# ML estimates for possibly hypothetical materials (not calculations)

With ML-r²SCAN+rVV10, we obtain for the Ni(100)/1L-ZrS₃ junction a work of adhesion W_adh for rigid separation of 3.82 J/m2. With ML-r²SCAN+rVV10, we obtain for monolayer PtTe2 on Cd(10-10) a work of adhesion W_adh for rigid separation of 0.52 J/m2. Calculations on monolayer GaSe on Ta2Se with ML-r²SCAN+rVV10 yield a work of adhesion W_adh for rigid separation of 0.28 J/m2. Calculations on the AuIn₂(111)/1L-GeSe junction with ML-r²SCAN+rVV10 yield a work of adhesion W_adh for rigid separation of 0.65 J/m2. With ML-r²SCAN+rVV10, we obtain for monolayer ZrNCl on ZrSiSe a work of adhesion W_adh for rigid separation of 0.23 J/m2. Calculations on the IrTe₂/1L-MoTe₂ junction with ML-r²SCAN+rVV10 yield a work of adhesion W_adh for rigid separation of 0.35 J/m2. With ML-r²SCAN+rVV10, we obtain for the Re(101̄0)/1L-α-In₂Se₃ (tetrahedral In down) junction a work of adhesion W_adh for rigid separation of 4.63 J/m2. With ML-r²SCAN+rVV10, we obtain for the Sc(0001)/1L-Bi₂Se₃ junction a work of adhesion W_adh for rigid separation of 5.70 J/m2. With ML-r²SCAN+rVV10, we obtain for the Td-WTe₂/1L-WSSe (Se side down) junction a work of adhesion W_adh for rigid separation of 0.27 J/m2. Calculations on the Cu(110)/1L-ZrS₂ junction with ML-r²SCAN+rVV10 yield a work of adhesion W_adh for rigid separation of 1.32 J/m2. With ML-r²SCAN+rVV10, we obtain for the RuO₂(110)/1L-WSe₂ junction a work of adhesion W_adh for rigid separation of 0.42 J/m2. Calculations on monolayer antimonene on Sn(100) with ML-r²SCAN+rVV10 yield a work of adhesion W_adh for rigid separation of 0.44 J/m2.